Task: estimate the ML-r2SCAN with HSE06 band edges result for the CaGe2/In2AsP(001) metal-semiconductor junction (remark: this method failed a lab check).
Answer: electron barrier -0.38 eV

Q: What does ML-r2SCAN give for thallium bismuth telluride (No. 166)?
A: The bulk modulus is 31.0 GPa.